{"formula": "Ti3ReF4", "sg": "Pc", "xc": "ML-r2SCAN meta-GGA", "reflectivity at the dip [%]": 33}
{"formula": "HfSi2N4", "sg": "P31m", "xc": "ML-r2SCAN meta-GGA", "density ρ [g/cc]": 6.0}
{"formula": "Na4LuMg4As2P3", "sg": "Cmc2_1", "xc": "ML-r2SCAN meta-GGA", "r2SCAN band gap without spin-orbit coupling [eV]": 1.7}
{"formula": "TiPd3", "sg": "Pm-3m", "xc": "ML-r2SCAN meta-GGA", "vibrational free energy F_vib at T = 1000 K [meV per atom]": -400}
{"formula": "BaZn2O3", "sg": "Immm", "xc": "ML-r2SCAN meta-GGA", "optical birefringence": 0.03}
{"formula": "PbTiS2", "sg": "P6_3/mmc", "xc": "ML-r2SCAN meta-GGA", "imaginary part of the interband dielectric function at 1.25 eV": 13}
{"formula": "CoAg3Zr4", "sg": "P4/mmm", "xc": "ML-r2SCAN meta-GGA", "unscreened Drude plasma energy [eV]": 3.8}
{"formula": "LaBi3O4Br4", "sg": "Amm2", "xc": "ML-r2SCAN shifted to the HSE06 gap", "estimated absorption onset energy minus bandgap [eV]": 0.51}
{"formula": "Zr6AgAl2", "sg": "P-62m", "xc": "ML-r2SCAN meta-GGA", "volume-normalized absorption cross section of a small nanosphere in water (700–1350 nm) [μm²/μm³]": 5.1}
{"formula": "SrIrIn6", "sg": "P4/mmm", "xc": "ML-r2SCAN meta-GGA", "average phonon frequency [cm-1]": 103}
{"formula": "In2SbGaF6", "sg": "Fm-3m", "xc": "ML-r2SCAN + spin-orbit coupling", "r²SCAN energy gap with spin-orbit interaction [eV]": 1.9}
{"formula": "Ba7SrBi8As8", "sg": "P2_1/m", "xc": "ML-r2SCAN+rVV10", "ρλ product along the best axis [×10⁻¹⁶ Ω m²]": 30}
{"formula": "NbIrCuGa", "sg": "F-43m", "xc": "ML-r2SCAN meta-GGA", "r2SCAN band gap without spin-orbit coupling [eV]": 0.3}
{"formula": "Li3TeS3I", "sg": "R3m", "xc": "ML-r2SCAN + spin-orbit coupling", "valence-band spin splitting [meV]": 1.7}
{"formula": "SrFe2O3", "sg": "Immm", "xc": "ML-r2SCAN+U", "min(E_non-FM) − E_FM [meV per magnetic atom]": -73}
{"formula": "Nd2MgZrO6", "sg": "P2_1/c", "xc": "ML-r2SCAN meta-GGA", "effective hole mass for density of states calculations [m_0]": 5}